Estimated by a model fitted to DFT

ML-r2SCAN+rVV10 run on cubic Ir (110)/trigonal CaMg2Bi2 (0001) interface (remark: this method failed a lab check: work of separation) finished: interface separation energy = 2.81 J m-2
ML-r2SCAN+rVV10 run on cubic ScAl3 (110)/tetragonal V3B2 (100) interface finished: interface separation energy = 3.97 J m-2
ML-r2SCAN+rVV10 run on orthorhombic Na2PtO2 (001)/t-HfO2 (100) interface finished: interface separation energy = 1.06 J m-2
ML-r2SCAN+rVV10 run on hexagonal Mg (10-10)/orthorhombic Rb2PtS2 (013) interface (remark: this method failed a lab check: work of separation) finished: interface separation energy = 0.78 J m-2